Calculated results with some random noise added

| Formula | Symmetry | System | Method | Eb (P(Si)^{+} + vanadium(Si)^{0} → (P(Si)–vanadium(Si))^{+}, positive = bound) [eV] |
|---|---|---|---|---|
| 4H-carborundum | P63mc | complex formed by P on the Si site and vanadium on the Si site | approximate HSE06 | 0.2 |